formula  functional  remark  result
Zn0.4375Mg0.5625Se/In0.6875Ga0.3125As0.4375P0.5625 on InP(001)  ML-HSE06 + SOC  this method failed a lab check  valence band offset ΔE_v (positive if lower in In0.6875Ga0.3125As0.4375P0.5625) -1.1 eV
ZnTe0.875Se0.125/indium arsenide on a (001) AlAs0.375Sb0.625 substrate  ML-HSE06 + SOC  this method failed a lab check  valence band offset ΔE_v (positive if lower in InAs) -0.1 eV
cadmium telluride/Mg0.75Cd0.25Te on a (110) ZnTe substrate  ML-HSE06 + SOC  this method failed a lab check  valence band offset ΔE_v (positive if lower in Cd0.25Mg0.75Te) 0.6 eV
AlP0.125As0.875/InAs0.375P0.625 on a (001) GaAs substrate  ML-HSE06 + SOC  this method failed a lab check  valence band offset ΔE_v (positive if lower in InP0.625As0.375) -0.6 eV
Si0.28125Ge0.71875/InP on GaAs(001)  ML-HSE06 + SOC  this method failed a lab check  valence band offset ΔE_v (positive if lower in InP) 0.6 eV
Al0.0625Ga0.9375As0.3125P0.6875/In0.4375Ga0.5625As0.1875P0.8125 on GaAs(001)  ML-HSE06 + SOC  this method failed a lab check  valence band offset ΔE_v (positive if lower in In0.4375Ga0.5625As0.1875P0.8125) 0.1 eV
Ga0.6875In0.3125P/Ga0.375In0.625P on a (001) GaAs substrate  ML-HSE06 + SOC  this method failed a lab check  valence band offset ΔE_v (positive if lower in In0.625Ga0.375P) 0.0 eV
AlSb0.5625P0.4375/GaSb0.9375As0.0625 on a (001) InP substrate  ML-HSE06 + SOC  this method failed a lab check  valence band offset ΔE_v (positive if lower in GaAs0.0625Sb0.9375) -0.9 eV
zinc selenide/Ga0.5In0.5P on a (110) InAs substrate  ML-HSE06 + SOC  this method failed a lab check  valence band offset ΔE_v (positive if lower in In0.5Ga0.5P) -0.5 eV
InAs0.125P0.875/InAs0.3125P0.6875 on In0.5625Ga0.4375As(001)  ML-HSE06 + SOC  this method failed a lab check  valence band offset ΔE_v (positive if lower in InAs0.3125P0.6875) -0.1 eV
In0.3125Ga0.6875Sb/Al0.8125Ga0.1875Sb on InAs(001)  ML-HSE06 + SOC  this method failed a lab check  valence band offset ΔE_v (positive if lower in Al0.8125Ga0.1875Sb) 0.5 eV
Ge/CdS on Ge(001)  ML-HSE06 + SOC  this method failed a lab check  valence band offset ΔE_v (positive if lower in CdS) 1.8 eV
Cd0.3125Zn0.6875Se/In0.125Ga0.875As0.1875P0.8125 on a (001) GaAs substrate  ML-HSE06 + SOC  this method failed a lab check  valence band offset ΔE_v (positive if lower in In0.125Ga0.875As0.1875P0.8125) -0.5 eV
Al0.9375Ga0.0625As0.5625P0.4375/In0.25Al0.5625Ga0.1875As on a (001) GaAs substrate  ML-HSE06 + SOC  this method failed a lab check  valence band offset ΔE_v (positive if lower in In0.25Al0.5625Ga0.1875As) -0.5 eV
Al0.25In0.75As/AlSb0.4375As0.5625 on a (001) Al0.75Ga0.25Sb substrate  ML-HSE06 + SOC  this method failed a lab check  valence band offset ΔE_v (positive if lower in AlAs0.5625Sb0.4375) -0.1 eV
Zn0.875Cd0.125O/Zn0.6875Mg0.3125O on a (10−10) GaN substrate  ML-HSE06 + SOC  this method failed a lab check  valence band offset ΔE_v (positive if lower in Mg0.3125Zn0.6875O) 0.3 eV
germanium/GaSb0.4375As0.5625 on a (001) GaAs substrate  ML-HSE06 + SOC  this method failed a lab check  valence band offset ΔE_v (positive if lower in GaAs0.5625Sb0.4375) 0.0 eV
Al0.625Ga0.375Sb/AlAs0.375Sb0.625 on In0.75Al0.25As(001)  ML-HSE06 + SOC  this method failed a lab check  valence band offset ΔE_v (positive if lower in AlAs0.375Sb0.625) 0.5 eV
Ga0.4375In0.5625As/gallium antimonide on a (001) In0.375Al0.625As substrate  ML-HSE06 + SOC  this method failed a lab check  valence band offset ΔE_v (positive if lower in GaSb) -0.9 eV
Ga0.75In0.25As/In0.6875Ga0.3125P0.875Sb0.125 on a (001) In0.875Al0.125As substrate  ML-HSE06 + SOC  this method failed a lab check  valence band offset ΔE_v (positive if lower in In0.6875Ga0.3125P0.875Sb0.125) 0.2 eV
In0.125Al0.875As0.125Sb0.875/Al0.3125In0.6875As on a (110) In0.75Al0.25As substrate  ML-HSE06 + SOC  this method failed a lab check  valence band offset ΔE_v (positive if lower in In0.6875Al0.3125As) 0.6 eV
Al0.375In0.625P/In0.0625Ga0.9375As0.6875P0.3125 on a (001) GaAs substrate  ML-HSE06 + SOC  this method failed a lab check  valence band offset ΔE_v (positive if lower in In0.0625Ga0.9375As0.6875P0.3125) -0.5 eV
gallium antimonide/GaSb0.125As0.875 on a (110) AlP substrate  ML-HSE06 + SOC  this method failed a lab check  valence band offset ΔE_v (positive if lower in GaAs0.875Sb0.125) 0.9 eV
Ga0.875Al0.125As/Zn0.875Mg0.125Se0.625Te0.375 on a (001) GaAs substrate  ML-HSE06 + SOC  this method failed a lab check  valence band offset ΔE_v (positive if lower in Zn0.875Mg0.125Se0.625Te0.375) 0.3 eV